| Crystal | Symmetry | Case | Method | Formation energy [eV] |
|---|---|---|---|---|
| tetragonal KGa₃As₂Te₂ | P-4m2 | neutral V_Te center, Te-rich | ML-r2SCAN+rVV10 | 2.1 |